Ti3SiC2 deposited on β-Ga2O3(100) by ML-r2SCAN with HSE06 band edges (remark: this method failed a lab check) -> n-type barrier height -0.01 eV
Zr deposited on diamond(111) by ML-r2SCAN with HSE06 band edges (remark: this method failed a lab check) -> n-type barrier height 4.09 eV
Ti3Pd5 deposited on ZnTe(001) by ML-r2SCAN with HSE06 band edges (remark: this method failed a lab check) -> n-type barrier height 1.22 eV
MoB deposited on InGaAs2(110) by ML-r2SCAN with HSE06 band edges (remark: this method failed a lab check) -> n-type barrier height -0.24 eV
Ta2Ni deposited on Si(110) by ML-r2SCAN with HSE06 band edges (remark: this method failed a lab check) -> n-type barrier height 0.49 eV
ErAs on c-BN(001) by ML-r2SCAN with HSE06 band edges (remark: this method failed a lab check; 4f levels left out) -> n-type barrier height 3.68 eV
HfZn2 deposited on Si(100) by ML-r2SCAN with HSE06 band edges (remark: this method failed a lab check) -> n-type barrier height 0.28 eV
HfNi2Si2 deposited on AlGaN2(0001) by ML-r2SCAN with HSE06 band edges (remark: this method failed a lab check) -> n-type barrier height 0.99 eV
ScGe deposited on Si(111), with Pd segregated at the interface by ML-r2SCAN with HSE06 band edges (remark: this method failed a lab check) -> n-type barrier height 0.37 eV
OsB2 deposited on Ga2AsSb(001) by ML-r2SCAN with HSE06 band edges (remark: this method failed a lab check) -> n-type barrier height 0.05 eV
Mo2B deposited on ZnO(000-1) by ML-r2SCAN with HSE06 band edges (remark: this method failed a lab check) -> n-type barrier height -0.02 eV
Ho deposited on AlGaN2(000-1) by ML-r2SCAN with HSE06 band edges (remark: this method failed a lab check; 4f levels left out) -> n-type barrier height 1.53 eV
ScCo deposited on GaN(000-1) by ML-r2SCAN with HSE06 band edges (remark: this method failed a lab check) -> n-type barrier height 0.32 eV
HfGa2 deposited on GaN(10-10) by ML-r2SCAN with HSE06 band edges (remark: this method failed a lab check) -> n-type barrier height 0.56 eV
Sc5Si3 deposited on GaN(000-1) by ML-r2SCAN with HSE06 band edges (remark: this method failed a lab check) -> n-type barrier height 0.67 eV
Ti2AlC deposited on c-BN(001) by ML-r2SCAN with HSE06 band edges (remark: this method failed a lab check) -> n-type barrier height 2.40 eV